Output of a DFT surrogate for known or invented materials (not first-principles results).

At the ML-DFT-r2SCAN level, cubic Sc₄ZnIn₁₂ [Im3̄m] shows a shear elastic modulus of 19.6 GPa. At the ML-DFT-r2SCAN level, tetragonal ordered In₀.₇₅Ga₀.₂₅Sn [P4/mmm] shows a shear elastic modulus of 6.4 GPa.